ML-r²SCAN predicts that a solid solution of rhenium in copper at a temperature of 700 K has a grain boundary segregation free energy of -0.26 eV.
ML-r²SCAN predicts that a solid solution of indium in iridium at a temperature of 800 K has a grain boundary segregation free energy of -0.78 eV.
ML-r²SCAN predicts that a solid solution of zinc in silver at a temperature of 700 K has a grain boundary segregation free energy of -0.14 eV.
ML-r²SCAN gives a solid solution of nitrogen in titanium at a temperature of 700 K a grain boundary segregation free energy of -0.05 eV.
ML-r²SCAN predicts that a solid solution of nitrogen in copper at a temperature of 600 K has a grain boundary segregation free energy of -0.61 eV.
ML-r²SCAN predicts that a solid solution of cobalt in ruthenium at a temperature of 450 K has a grain boundary segregation free energy of -0.33 eV.
ML-r²SCAN gives a solid solution of mercury in aluminum at a temperature of 750 K a grain boundary segregation free energy of -0.42 eV.
ML-r²SCAN predicts that a solid solution of selenium in palladium at a temperature of 900 K has a grain boundary segregation free energy of -0.68 eV.
ML-r²SCAN gives a solid solution of thallium in copper at a temperature of 900 K a grain boundary segregation free energy of -0.72 eV.
ML-r²SCAN gives a solid solution of fluorine in palladium at a temperature of 900 K a grain boundary segregation free energy of -0.66 eV.
ML-r²SCAN gives Mo in Ir at 800 K a grain boundary segregation free energy of -0.15 eV.
ML-r²SCAN gives Na in Ag at 400 K a grain boundary segregation free energy of -0.30 eV.
ML-r²SCAN gives a solid solution of hydrogen in tantalum at a temperature of 900 K a grain boundary segregation free energy of -0.58 eV.
ML-r²SCAN gives a solid solution of calcium in copper at a temperature of 450 K a grain boundary segregation free energy of -1.41 eV.
ML-r²SCAN predicts that Si in hcp Co at 800 K has a grain boundary segregation free energy of -0.25 eV.
ML-r²SCAN predicts that a solid solution of zirconium in tantalum at a temperature of 850 K has a grain boundary segregation free energy of -0.51 eV.
ML-r²SCAN gives a solid solution of niobium in aluminum at a temperature of 650 K a grain boundary segregation free energy of -0.37 eV.
ML-r²SCAN gives a solid solution of oxygen in silver at a temperature of 600 K a grain boundary segregation free energy of -0.36 eV.
ML-r²SCAN predicts that a solid solution of mercury in platinum at a temperature of 400 K has a grain boundary segregation free energy of -0.38 eV.
ML-r²SCAN gives a solid solution of antimony in nickel at a temperature of 500 K a grain boundary segregation free energy of -0.75 eV.
ML-r²SCAN predicts that a solid solution of bismuth in copper at a temperature of 900 K has a grain boundary segregation free energy of -1.00 eV.
ML-r²SCAN gives a solid solution of lanthanum in titanium at a temperature of 600 K a grain boundary segregation free energy of -0.44 eV.
ML-r²SCAN gives Pd in Mo at 450 K a grain boundary segregation free energy of -1.20 eV.
ML-r²SCAN gives a solid solution of gallium in copper at a temperature of 500 K a grain boundary segregation free energy of -0.23 eV.
ML-r²SCAN predicts that a solid solution of niobium in cobalt at a temperature of 600 K has a grain boundary segregation free energy of -0.55 eV.
ML-r²SCAN gives K in Au at 550 K a grain boundary segregation free energy of -0.98 eV.
ML-r²SCAN predicts that a solid solution of phosphorus in copper at a temperature of 750 K has a grain boundary segregation free energy of -0.84 eV.
ML-r²SCAN gives a solid solution of hydrogen in ruthenium at a temperature of 650 K a grain boundary segregation free energy of -0.50 eV.
ML-r²SCAN predicts that a solid solution of rhenium in tantalum at a temperature of 800 K has a grain boundary segregation free energy of -0.13 eV.
ML-r²SCAN gives a solid solution of bromine in copper at a temperature of 550 K a grain boundary segregation free energy of -1.14 eV.
ML-r²SCAN gives a solid solution of zirconium in ruthenium at a temperature of 500 K a grain boundary segregation free energy of -0.66 eV.
ML-r²SCAN predicts that a solid solution of bismuth in ruthenium at a temperature of 700 K has a grain boundary segregation free energy of -1.04 eV.